Compound & Space group & System & Functional & Remark & Result \\
\hline
orthorhombic scandium oxychloride & Pnma & - & ML-HSE06, on the structure from r2SCAN+rVV10 & - & electronic permittivity in HSE06 3.43 \\
monoclinic DyLiSe2 & C2/m & - & ML-DFT-r2SCAN & - & hole mass 0.71 m_e \\
cubic NdHf3P5 & Fm-3m & (100) facet & ML-r2SCAN+rVV10 & - & work function 4.47 eV \\
BaTi0.25Hf0.75O3/SrSnO3 on BaHf0.25Ti0.75O3(001) & - & - & an ML model of a dielectric-dependent hybrid+SOC & this method failed a lab check & hole barrier from the first layer into the second 0.42 eV \\
Gd2Y2ZnAg4O9 & P21 & W on Gd's site, in the growth that favours it most & ML-r2SCAN with HSE06 band edges & further charges may be stable & formation energy with Fermi level in mid gap 3.55 eV \\
rhombohedral Cs3BSe3 & R-3c & - & ML-DFT-r2SCAN & - & energy of formation -1.12 eV/atom \\
hexagonal germanium ditelluride & P6_3/mmc & Te/Ge site exchange, charge: 0 & ML-r2SCAN+rVV10 & - & energy to exchange two nearby atoms 1.01 eV \\
Sc2CrF8 & C2/m & (010) surface, from the bulk band edges & ML-DFT-HSE06 & - & ionization energy 5.65 eV \\
crystalline V3Ir on amorphous ZrO2 & - & - & ML-DFT-r2SCAN & a learned potential made the glass; this method failed a lab check & effective work function 3.95 eV \\
tetragonal KMg4As3 & P4/mmm & - & ML-DFT-r2SCAN & - & energy of formation -0.79 eV/atom \\
monolayer MoSe2 on NbC(100) & - & - & ML-r2SCAN+rVV10 with HSE06 band edges & this method failed a lab check & electron barrier 0.30 eV \\
Cu6MnO8 & Fm-3m & - & ML-r2SCAN, quasi-harmonic to first order & - & mean linear thermal expansion at 300 K by r2SCAN 6.3 10⁻⁶/K \\